All values below are estimates from a machine-learned model of what the named method would give, not calculations or measurements. Some random noise has been added.

Applied to C at the O position adjacent to Cu at the Zr position in baddeleyite (zirconium(IV) oxide), ML-predicted DFT-HSE06 gives the binding energy Eb (neutral defects, > 0 is attractive) as 3.8 eV.
What does ML-predicted DFT-HSE06 give for the binding energy Eb for neutral defects (positive = bound) of the aluminum–nickel complex (Alᵢ–Ni_Al) in alpha-Al₂O₃ (R3̄c, no. 167)? 4.9 eV.
The E<sub>bind</sub> for neutral pair from neutral constituents (isolated defects minus complex) for a C–Ni defect pair (C<sub>Cd</sub>–Ni<sub>i</sub>) in cadmium telluride, according to ML-predicted DFT-HSE06, is 1.84 eV.
The binding energy (positive if they attract) (between neutral defects) for Bi on Ge's site next to Pd on Ge's site in diamond-cubic Ge (Fd-3m), according to ML-predicted DFT-HSE06, is about 1.9 eV.
Method: ML-predicted DFT-HSE06; property: attachment energy (one extra neutral interstitial joining a neutral cluster, positive if bound); structure: a vacancy whose nearest neighbours include two Al in germanium (Ge) with one silver atom in an interstitial position attached; value: 2.9 eV.
Using ML-predicted DFT-r2SCAN, we find that the bulk-to-interface segregation energy for a single carbon atom replacing Ge at the interface between Gd5Si3 and Ge(111) (remark: an idealized interface) is about -1.5 eV.
Within the ML-predicted DFT-r2SCAN approximation, the best-site segregation energy (interface minus semiconductor interior) for an extra aluminum atom between lattice sites at the interface between a-TiZrO4 and Ge(001) (remark: an idealized interface; a learned potential made the glass) takes the value -5.4 eV.
As for interstitial Ag next to interstitial Al in Si2N2O (Cmc21), the pairing energy (neutral pair from neutral constituents, energy cost of separating the pair) with ML-predicted DFT-HSE06 comes out at 1.11 eV.
The ML-predicted DFT-HSE06 prediction for the defect-pair binding energy (all species neutral, positive for attraction) of boron substituting for Te immediately neighbouring tungsten on the Te sublattice in single-layer MoTe2 is about 1.0 eV.
